| formula | symmetry | system | functional | IP [eV] |
|---|---|---|---|---|
| AgZn3AlTeS4 | P1 | (011) surface, from the bulk band edges | ML-HSE06 | 6.4 |
| MgZnMnF<sub>6</sub> | P-31c, no. 163 | (10-10) slab, from the bulk band edges | ML-HSE06 | 7.1 |
| SrTiO<sub>2</sub>(TeO<sub>3</sub>) | P-1, no. 2 | (11-2) slab, from the bulk band edges | ML-HSE06 | 7.2 |
| Nb<sub>2</sub>Co<sub>2</sub>InBi | I-42d, no. 122 | (102) slab, from the bulk band edges | ML-HSE06 | 4.6 |
| Be<sub>2</sub>CON<sub>2</sub> | Pmc2<sub>1</sub>, no. 26 | (211) slab, from the bulk band edges | ML-r2SCAN+rVV10 | 6.4 |
| FeAsO<sub>4</sub> | Cmcm, no. 63 | (001) slab, from the bulk band edges | ML-r2SCAN+U | 7.1 |
| tetragonal PtS | - | (102) slab, from the bulk band edges | ML-r²SCAN | 5.8 |
| Cs<sub>3</sub>Ca<sub>2</sub>In<sub>2</sub>As<sub>3</sub>P<sub>14</sub> | Cmme, no. 67 | (221) slab, from the bulk band edges | ML-r²SCAN | 4.4 |
| K2AgMoF6 | Fm-3m | (210) surface, from the bulk band edges | ML-r2SCAN+U | 4.4 |
| Ag<sub>3</sub>TaTe<sub>2</sub>S<sub>2</sub> | Cmm2, no. 35 | (110) slab, from the bulk band edges | ML-r2SCAN+rVV10 | 4.4 |
| Be<sub>2</sub>Y<sub>2</sub>O<sub>5</sub> | C2/m, no. 12 | (010) slab, from the bulk band edges | ML-r²SCAN | 5.4 |
| trigonal F2O7RaSi2Y2 (10-10) | P3m1, #156 | from the bulk band edges | ML-HSE06 | 7.1 |
| Sr<sub>2</sub>GdCl<sub>7</sub> | P2<sub>1</sub>/c, no. 14 | (001) slab, from the bulk band edges | ML-r2SCAN+rVV10 | 7.3 |
| CoSi<sub>2</sub>N<sub>3</sub> | Cmc2<sub>1</sub>, no. 36 | (110) slab, from the bulk band edges | ML-HSE06 | 5.9 |
| TlAg<sub>2</sub>AlF<sub>6</sub> | R-3, no. 148 | (11-20) slab, from the bulk band edges | ML-HSE06 | 7.5 |
| Mn2VO4 | Cc | (010) surface, from the bulk band edges | ML-HSE06 | 5.1 |